Estimates for ideal, clean interfaces

{"compound": "P21/c MoO2(100) on P63/mmc La(0001)", "method": "ML-predicted r²SCAN+rVV10", "ideal work of separation [J m⁻²]": 2.63}
{"compound": "Fm-3m ScSe(100) on Pm-3m TbMg(110)", "method": "ML-predicted r²SCAN+rVV10", "ideal work of separation [J m⁻²]": 1.35}
{"compound": "Zn2SnO4(001) (Imma) [spinel (100)] with a FeAl3Si2(001) (Pbcn) overlayer", "method": "ML-predicted r²SCAN+rVV10", "remark": "this method failed a lab check: work of separation", "ideal work of separation [J m⁻²]": 2.79}
{"compound": "Li2ZrF6(10-10) (P-31m) with a Ti6O(0001) (P-31c) overlayer", "method": "ML-predicted r²SCAN+rVV10", "remark": "this method failed a lab check: work of separation", "ideal work of separation [J m⁻²]": 0.73}
{"compound": "Fm-3m LaSb(100) on P-4m2 AlInP2(001) [zincblende (100)]", "method": "ML-predicted r²SCAN+rVV10", "remark": "this method failed a lab check: work of separation", "ideal work of separation [J m⁻²]": 0.88}
{"compound": "P63/mmc PtSn(10-10) on Pnma BaCu2Se2(100)", "method": "ML-predicted r²SCAN+rVV10", "remark": "this method failed a lab check: work of separation", "ideal work of separation [J m⁻²]": 1.46}
{"compound": "P4mm BaTiO3(210) on C2/c ZnSiO3(100)", "method": "ML-predicted r²SCAN+rVV10", "ideal work of separation [J m⁻²]": 1.49}
{"compound": "ScPt3(110) (Pm-3m) with a Nb3B2(110) (P4/mbm) overlayer", "method": "ML-predicted r²SCAN+rVV10", "ideal work of separation [J m⁻²]": 5.08}
{"compound": "Sr(111) on top of Ni2Si(100)", "method": "ML-predicted r²SCAN+rVV10", "remark": "this method has passed no lab check, and failed one on pairs that react", "ideal work of separation [J m⁻²]": 2.5}
{"compound": "C2/m Nb2Se(001) on I4/mmm In(101)", "method": "ML-predicted r²SCAN+rVV10", "ideal work of separation [J m⁻²]": 1.08}
{"compound": "CaNb2O4(100) (Pbcm) with a ZnGa2O4(100) (Fd-3m) overlayer", "method": "ML-predicted r²SCAN+rVV10", "ideal work of separation [J m⁻²]": 2.15}
{"compound": "CaMg2Sb2(10-11) (P-3m1) with an YB12(110) (Fm-3m) overlayer", "method": "ML-predicted r²SCAN+rVV10", "remark": "this method failed a lab check: work of separation", "ideal work of separation [J m⁻²]": 1.61}
{"compound": "NbSe2(0001) (P6_3/mmc) with a ThIr5(11-21) (P6/mmm) overlayer", "method": "ML-predicted r²SCAN+rVV10", "ideal work of separation [J m⁻²]": 2.23}
{"compound": "P63/mmc V2GaC(0001) on Fd-3m HfMo2(110)", "method": "ML-predicted r²SCAN+rVV10", "ideal work of separation [J m⁻²]": 4.78}
{"compound": "Nd2O2Se(0001) (P-3m1) with a C(110) (Fd-3m) overlayer", "method": "ML-predicted r²SCAN+rVV10", "ideal work of separation [J m⁻²]": 1.66}
{"compound": "Zn(0001) on top of La-terminated La2SiO5(010)", "method": "ML-predicted r²SCAN+rVV10", "remark": "this method failed a lab check: a work of adhesion's change between two substrates", "ideal work of separation [J m⁻²]": 0.78}
{"compound": "YGe(010) (Cmcm) with a Ti5Si3(10-11) (P6_3/mcm) overlayer", "method": "ML-predicted r²SCAN+rVV10", "ideal work of separation [J m⁻²]": 2.52}
{"compound": "HfO2(100) (P4_2/nmc) with a Ta3Al2C(100) (P4_132) overlayer", "method": "ML-predicted r²SCAN+rVV10", "remark": "this method failed a lab check: work of separation", "ideal work of separation [J m⁻²]": 2.13}
{"compound": "RbTmS2(10-14) (R-3m) with a TiW(111) (Fd-3m) [bcc (111)] overlayer", "method": "ML-predicted r²SCAN+rVV10", "remark": "this method failed a lab check: work of separation", "ideal work of separation [J m⁻²]": 1.75}
{"compound": "I41/amd SrCu2O2(100) on Pca21 Bi2MoO6(120)", "method": "ML-predicted r²SCAN+rVV10", "ideal work of separation [J m⁻²]": 1.27}
{"compound": "Ba3P2O8(01-15) (R-3m) with a W2B(101) (I4/mcm) overlayer", "method": "ML-predicted r²SCAN+rVV10", "remark": "this method failed a lab check: work of separation", "ideal work of separation [J m⁻²]": 1.44}
{"compound": "AlTi4N3(0001) (P6_3/mmc) with a TiB(101) (Pnma) overlayer", "method": "ML-predicted r²SCAN+rVV10", "ideal work of separation [J m⁻²]": 4.66}
{"compound": "PtP2(100) (Pa-3) with a ZrGe2(010) (Cmcm) overlayer", "method": "ML-predicted r²SCAN+rVV10", "remark": "this method failed a lab check: work of separation", "ideal work of separation [J m⁻²]": 2.54}
{"compound": "Pnnm PtO2(010) on P2/c MgWO4(010)", "method": "ML-predicted r²SCAN+rVV10", "ideal work of separation [J m⁻²]": 0.71}
{"compound": "RbYS2(0001) (R-3m) with a TaB2(0001) (P6/mmm) overlayer", "method": "ML-predicted r²SCAN+rVV10", "remark": "this method failed a lab check: work of separation", "ideal work of separation [J m⁻²]": 0.42}
{"compound": "PdTe(0001) (P6_3/mmc) with a Ti5Si3(10-10) (P6_3/mcm) overlayer", "method": "ML-predicted r²SCAN+rVV10", "ideal work of separation [J m⁻²]": 3.97}
{"compound": "P4/mcc TaTe4(110) on I4/mmm In(001)", "method": "ML-predicted r²SCAN+rVV10", "ideal work of separation [J m⁻²]": 0.59}
{"compound": "P6/mmm LaGa2(10-11) on Cmcm BaPdS2(110)", "method": "ML-predicted r²SCAN+rVV10", "remark": "this method failed a lab check: work of separation", "ideal work of separation [J m⁻²]": 1.01}
{"compound": "Pd(111) on top of LiCl(110)", "method": "ML-predicted r²SCAN+rVV10", "remark": "this method failed a lab check: a work of adhesion's change between two substrates", "ideal work of separation [J m⁻²]": 0.74}
{"compound": "TaNi2(001) (I4/mmm) with a LuS(100) (Fm-3m) overlayer", "method": "ML-predicted r²SCAN+rVV10", "ideal work of separation [J m⁻²]": 2.42}
{"compound": "SrSnO3(101) (Pnma) with an Au(100) (Fm-3m) overlayer", "method": "ML-predicted r²SCAN+rVV10", "remark": "this method failed a lab check: work of separation", "ideal work of separation [J m⁻²]": 1.17}
{"compound": "Na(110) on top of LaGaO3(120)", "method": "ML-predicted r²SCAN+rVV10", "remark": "this method failed a lab check: a work of adhesion's change between two substrates", "ideal work of separation [J m⁻²]": 0.92}